These calculated values have been blurred a little, so none is exact

* MgO in Fm-3m, Ti in place of one Mg atom next to a H atom at an interstitial site: approximate HSE06 (+2/+1) level measured from the valence band maximum 3.71 eV
* wurtzite AlN, Hf_Al-Sc_Al complex: approximate HSE06 transition level for +1/0 relative to the VBM 4.27 eV
* Hf0.5Zr0.5O2 in hafnia's polar orthorhombic form, with Hf and Zr in alternate (001) planes, Si occupying one Hf site next to the Al-on-Zr substitution: approximate HSE06 (remark: some electrons of Al_Zr–Si_Hf(-2) may be the host's own) ε(-1/-2) above the valence band maximum 5.01 eV
* monoclinic HfO2 in P21/c, first-neighbour pair formed by N at a site normally held by O and the F-on-O substitution: approximate HSE06 E(+3/0) − E_VBM 1.28 eV